Properties predicted by machine learning for materials that may not exist (not calculations).

Fr2TiGeO5 [P4/nmm] | ML-r2SCAN | predicted bandgap energy: 3.87 eV